Crystal  Symmetry  Theory  Formation energy [eV/atom]
CrMo<sub>7</sub>  R-3m  ML-r²SCAN  0.05
TlRh<sub>4</sub>  P4/nmm  ML-r2SCAN+rVV10  0.08
Ni<sub>2</sub>PdP  I-4  ML-r²SCAN  -0.42
Ba2BeTe3  Pnma  ML-SCAN  -1.52